Machine-learning estimates, not calculations

Compound & Symmetry & System & Theory & Remark & Result \\
\hline
α-Al$_{2}$O$_{3}$ & - & S atom occupying an O lattice site complexed with a N atom occupying an O lattice site & ML-hybrid DFT (HSE06) & - & E$_{bind}$ (positive if bound) for ($\mathrm{N_{O}}$–$\mathrm{S_{O}}$)$^{-}$ formed from $\mathrm{N_{O}}^{-}$ + $\mathrm{S_{O}}^{0}$ 0.03 eV \\
4H-SiC & - & Pd atom occupying a Si lattice site complexed with a Cd atom occupying a C lattice site & ML-estimated hybrid DFT (HSE06) & - & E$_{bind}$ (positive if bound) for Fermi level at the valence band maximum 1.46 eV \\
HfO2 & Pca21 & interstitial Cu next to interstitial Fe & ML-estimated hybrid DFT (HSE06) & shallow levels aren't counted & (+/-) charge transition level below the CBM 1.22 eV \\